# A fitted model's guesses for materials that may not exist (not calculations)

We ran ML-r2SCAN meta-GGA on La2 O12 Se3 (C2/c, No. 15) and found that its electron band mass is 1.04 m0.
We ran ML-r2SCAN+rVV10, without spin-orbit coupling, over all directions on O3 Ti1 Zn1 (Ima2, No. 46) and found that its electron band mass is 2.59 m0.